Machine-learning estimates for possibly hypothetical materials (not simulated directly):

## La12Te10PN (Pm), neutral N vacancy, N-rich
ML-r2SCAN results
energy of formation: 3.28 eV

## non-crystalline As22Se23Te55
ML-r2SCAN+D3 results
remark: a learned potential made the glass
E_form: 0.09 eV per atom

## TaSSb (P4/nmm), (001) surface
ML-RPBE results
H adsorption energy (RPBE): 0.34 eV

## Sc6InSiNi6Pt4 (Amm2)
ML-r2SCAN results
estimated E_gap: 0.00 eV